Surrogate-model predictions for possibly hypothetical materials.

formula & space group & functional & remark & result \\
\hline
Mn4GeS2 & P21/c & ML-r²SCAN & - & estimated bandgap energy 0.00 eV \\
amorphous Sn61Mg19Ga13In7 oxide & - & ML-r2SCAN+rVV10 & a learned potential made the glass & energy of formation ΔEf -1.96 eV/atom \\